Formula; Functional; Remark; Energy of formation from the elements [eV atom⁻¹]
amorphous Nb37B35Y17Co11 oxide; ML-r2SCAN+rVV10; a learned potential made the glass; -2.8
a-Ti0.44Ba0.28Zr0.15Nb0.13O1.78; ML-r2SCAN+rVV10; a learned potential made the glass; -3.4
amorphous Co0.77B0.14Ni0.09 alloy; ML-DFT (r2SCAN); a learned potential made the glass; 0.1
amorphous B90Ba10 oxynitride with 50% N; ML-r2SCAN+rVV10; a learned potential made the glass; -1.8